Estimated by a model fitted to DFT

| crystal | functional | work of separation [J m-2] |
|---|---|---|
| P4/nmm AcOBr(001) on P42/mnm SnO2(100) | surrogate r²SCAN+rVV10 | 0.42 |